tetragonal CuZn2AlSe4 in I-42m, substitutional Ti on the Al site by ML-r2SCAN with HSE06 band edges (remark: further charges may be stable) => trap level Et − Ev (0/-) 2.20 eV
tetragonal Y2IrCu3Ga4 in P-4m2, neutral Cu monovacancy, Cu-rich limit by ML-r2SCAN => formation enthalpy 0.83 eV
Cr in Im-3m, dilute Y solute by ML-r2SCAN => ΔH_sol (elemental solute reference) 3.23 eV
AlAs0.3125Sb0.6875/InP on GaAs(001) by ML-HSE06 + SOC (remark: this method failed a lab check) => conduction-band offset (InP minus AlAs0.3125Sb0.6875) -0.17 eV
rhombohedral Mg5Zr2Nb2Ga4Bi3 in R-3m by ML-r2SCAN => estimated bandgap 0.00 eV
tetragonal TaAl3H in I4mm by ML-r2SCAN => ΔEf -0.11 eV atom⁻¹
monoclinic Cs3InO3 in P21/c by ML-r2SCAN => me* 0.40 m0
tetragonal AcScO2Se in P4mm by ML-r2SCAN => low-frequency dielectric constant 16.5
BeTiN2 in Pna21, (010) surface by ML-r2SCAN => surface formation energy 1.73 J m⁻²
orthorhombic Na4Li4Cr3NiF19 in Imma by ML-r2SCAN+U => estimated bandgap 3.64 eV
Td-WTe2 contact to 1L WSSe (Se side down) by ML-r2SCAN+rVV10 with HSE06 band edges (remark: this method failed a lab check) => ΦBn 1.26 eV
BaSi on 3C-SiC(001) by ML-r2SCAN => γ_int 1.67 J m⁻²
a-SiO2/(Ge,Zr)Ox/a-HfO2 (Ge:Zr = 50:50 in the interlayer) by ML-r2SCAN (remark: a learned potential made the glass; this method failed a lab check; the HfO2 is largely crystalline) => ΔVt -0.083 V
rhombohedral Bi2MgSe4 in R-3m, substitutional Fe on the Bi site by ML-r2SCAN+rVV10 with HSE06 band edges (remark: further charges may be stable) => trap level Et − Ev (0/-) 0.61 eV
Fr2ZnH4 in Pnma by ML-HSE06 => estimated bandgap 4.69 eV
MgGa7SiGe7 in P63mc by ML-r2SCAN => average linear thermal expansion coefficient at 300 K 9.0 ppm/°C